Surrogate-model predictions

ML-HSE06 run on sapphire (Al2O3), Zr on the Al sublattice paired with S substituting for O at nearest-neighbour distance (remark: shallow levels aren't counted) finished: -1/-2 thermodynamic level (from VBM) = 7.98 eV
surrogate HSE06 run on monoclinic HfO2, interstitial H atom adjacent to C at an interstitial site (remark: shallow levels aren't counted) finished: location of ε(-1/-3) above the valence band edge = 4.79 eV
ML-estimated HSE06 run on rhombohedral LaAlO3 [R-3c], N on the O site beside Ga at a La site finished: energy lowering upon pairing, Ga_La(0) + N_O(+3) → Ga_La–N_O(+3) = 1.45 eV
ML-estimated HSE06 run on wurtzite GaN, 1NN complex of one Mn atom in place of a host Ga atom with S substituting for N finished: binding energy (positive if they attract) (Mn_Ga(-1) + S_N(+1) → Mn_Ga–S_N(0)) = 0.85 eV
ML-HSE06 run on bixbyite Y2O3, Ti interstitial with charge +1 finished: migration barrier = 1.86 eV
estimated HSE06 run on zinc-blende GaAs, Be atom occupying a Ga site paired with Sc replacing a Ga atom finished: binding energy when E_F lies at the conduction band's bottom = 0.03 eV
ML-predicted HSE06 run on beta-Ga2O3, Na atom occupying a Ga site beside a C_O substitution (remark: shallow levels aren't counted) finished: +4/+2 ionization level above the VBM = 2.31 eV
ML-predicted HSE06 run on wurtzite BeO, B on Be's site next to Si on Be's site finished: neutral complex dissociation energy = 1.33 eV
ML-r2SCAN run on SiC [F-43m], vacancy-mediated Ti_Si (V_Si partner) in charge state +1, 3C finished: long-range migration barrier = 6 eV
ML-estimated HSE06 run on litharge-type SnO, W on Sn's site next to interstitial Sn finished: neutral complex dissociation energy = 0.91 eV
surrogate HSE06 run on wurtzite AlN, nearest-neighbour configuration of the Na_i defect and a single Ca atom replacing Al finished: complex binding energy, Ca_Al(+1) + Na_i(+1) → Ca_Al–Na_i(+2) = 0.01 eV
estimated HSE06 run on hexagonal La2O3, Sr on La's site next to Ti on La's site (remark: shallow levels aren't counted) finished: location of ε(-1/-2) above the valence band edge = 4.55 eV
estimated HSE06 run on β-Si3N4, nearest-neighbor pair of a P_N substitution and carbon on the nitrogen site (remark: shallow levels aren't counted) finished: +3/+2 level, VBM-referenced = 0.26 eV
estimated HSE06 run on zinc-blende InP [F-43m], one Si atom in place of a host P atom and the F-on-P substitution on neighbouring sites finished: binding energy of the neutral pair = 1.43 eV
ML-HSE06 run on zinc-blende ZnS [F-43m], Nb on the Zn sublattice in the first coordination shell of substitutional Al on the Zn site (remark: shallow levels aren't counted) finished: transition level below conduction band (+1/0) = 0.75 eV
ML-HSE06 run on bulk hexagonal BN, interstitial Cl next to interstitial H finished: fixed-charge binding energy (q = -2) = -0.11 eV
ML-HSE06 run on quartz-type GeO2, nearest-neighbour pair of the Ti-on-Ge substitution and the O vacancy finished: binding energy (positive if they attract) (Ti_Ge(0) + v_O(0) → Ti_Ge–v_O(0)) = -0.41 eV
ML-estimated HSE06 run on MgO [Fm-3m], one F atom in place of a host O atom in the first coordination shell of a vacant Mg site (remark: shallow levels aren't counted) finished: ε(0/-1) − E_V = 0.72 eV
surrogate HSE06 run on zinc-blende ZnTe, Fe on Zn's site next to W on Zn's site finished: binding energy (positive if they attract) (Fermi level at the valence band's top) = -0.01 eV
ML-predicted r2SCAN run on rock-salt TiC, vacancy-mediated Cu_C (V_C partner) finished: long-range migration barrier = 4.09 eV
surrogate r2SCAN run on InGaZnO4, interstitial Re atom carrying total charge +3, ordered crystalline finished: migration barrier = 1.27 eV
ML-r2SCAN run on fluorite CaF2, Si interstitial with charge -2 finished: rate-limiting migration barrier = 0.92 eV
ML-estimated HSE06 run on cubic ZnSe, first-neighbour pair formed by a single H interstitial and S occupying one Se site finished: binding energy in the neutral charge state = 0.23 eV
estimated HSE06 run on wurtzite ZnO, Se on O's site next to Sr on Zn's site (remark: shallow levels aren't counted) finished: energy of the +1/0 transition below the conduction band bottom = 2.04 eV